Surrogate-model predictions

ferroelectric orthorhombic hafnia, complex of an iron-on-hafnium substitution and a scandium-on-hafnium substitution (Fe_Hf–Sc_Hf) by ML-estimated HSE06 => association energy (neutral pair from neutral constituents, energy cost of separating the pair) 0.5 eV
hafnon (hafnium silicate), complex of an iron-on-hafnium substitution and a tantalum-on-hafnium substitution (Fe_Hf–Ta_Hf) by ML-estimated HSE06 => association energy (Fe_Hf′′ + Ta_Hf• → (Fe_Hf–Ta_Hf)′, energy cost of separating the pair) 0.89 eV
CuAu-I ordered In0.5Ga0.5As, complex of a cadmium-on-indium substitution and an yttrium-on-gallium substitution (Cd_In–Y_Ga), ordered alloy structure by ML-HSE06 => association energy (Cd_In′ + Y_Ga× → (Cd_In–Y_Ga)′, energy cost of separating the pair) 0.01 eV
HfZrO4 (Pc), P on O's site next to Ti on Hf's site, an ordered alloy by ML-estimated HSE06 => association energy (P_O••• + Ti_Hf× → (P_O–Ti_Hf)•••, energy cost of separating the pair) 1.5 eV
alpha-aluminum oxide (No. 167), complex of a calcium-on-aluminum substitution and a hafnium-on-aluminum substitution (Ca_Al–Hf_Al) by surrogate HSE06 => association energy (Ca_Al′ + Hf_Al′ → (Ca_Al–Hf_Al)′′, energy cost of separating the pair) -0.01 eV
Si2N2O (Cmc21), P on Si's site next to interstitial Li by ML-estimated HSE06 => association energy (neutral pair from neutral constituents, energy cost of separating the pair) 3.75 eV
silicon, complex of an interstitial chromium atom and an interstitial copper atom (Cr_i–Cu_i) by surrogate HSE06 => association energy (Fermi energy at mid-gap, energy cost of separating the pair) 0.12 eV
4H-silicon carbide, complex of an aluminum-on-silicon substitution and a hafnium-on-carbon substitution (Al_Si–Hf_C) by ML-estimated HSE06 => association energy (Fermi energy at mid-gap, energy cost of separating the pair) 0.6 eV
aluminum nitride, complex of a zinc-on-aluminum substitution and an interstitial chromium atom (Zn_Al–Cr_i) by ML-predicted HSE06 => association energy (Zn_Al× + Cr_i•• → (Zn_Al–Cr_i)••, energy cost of separating the pair) 1.74 eV
magnesium oxide, complex of an arsenic-on-oxygen substitution and an yttrium-on-magnesium substitution (As_O–Y_Mg) by ML-predicted HSE06 => association energy (As_O•••• + Y_Mg• → (As_O–Y_Mg)•••••, energy cost of separating the pair) -1.37 eV
wurtzite GaN (P63mc), Cd on Ga's site next to Ta on Ga's site by ML-estimated HSE06 => association energy (Fermi energy at the valence band edge, energy cost of separating the pair) 0.62 eV
β-Si3N4 (P63/m), S on N's site next to S on N's site by ML-predicted HSE06 => association energy (neutral pair from neutral constituents, energy cost of separating the pair) 1.38 eV